Surrogate-model predictions for real and hypothetical materials (not first-principles results)

Nd2MgIr2 [Immm], (101) surface / ML-DFT-r2SCAN / work function 2.90 eV
YGa6Co4Ni3Sb2 [P-4m2], (001) surface / ML-r²SCAN+rVV10 / work function 3.64 eV
La2Mg2Ni4Sn [I-43m], (111) surface / ML-DFT-r2SCAN / work function 3.14 eV
Ir3PtC [Pm-3m], (111) surface / ML-DFT-r2SCAN / work function 5.68 eV
Ti2CH [I4/mcm], (211) surface / ML-DFT-r2SCAN / work function 3.65 eV
LiYPaFe [Pnma], (001) surface / ML-DFT-r2SCAN / work function 2.92 eV
Y4Zn2B6MoRh10 [P4/mbm], (100) surface / ML-DFT-PBEsol / work function 3.98 eV
GaFe7Co8Ni24 [R-3m], (10-17) surface / ML-DFT-r2SCAN / work function 4.93 eV
TiWNi6 [P4/mmm], (101) surface / ML-DFT-r2SCAN / work function 4.55 eV
Cr20Ga9Cu3 [P21/c], (100) surface / ML-DFT-r2SCAN / work function 4.45 eV
Er2GaS [Cmcm], (010) surface / ML-r²SCAN+rVV10 / work function 2.92 eV
PuSb3 [P63/mmc], (0001) surface / ML-DFT-r2SCAN / work function 4.37 eV